{"formula": "glassy As0.46S0.54", "xc": "ML-r2SCAN", "remark": "a learned potential made the glass", "static relative permittivity εr": 9.3}
{"formula": "amorphous Ge72Si25Te3 oxide", "xc": "ML-r2SCAN", "remark": "a learned potential made the glass", "static relative permittivity εr": 5.23}
{"formula": "amorphous La51Nb46Ge3 oxide", "xc": "ML-r2SCAN", "remark": "a learned potential made the glass", "static relative permittivity εr": 22.2}
{"formula": "glassy Ag0.11Ge0.17Te0.07S0.65", "xc": "ML-r2SCAN", "remark": "a learned potential made the glass", "static relative permittivity εr": 10.6}